ML-r²SCAN+rVV10 gives Ba2MgAsP (Cmc21) (at a temperature of 300 K) a frequency below which phonons contribute 50% of κL of 36.9 cm⁻¹.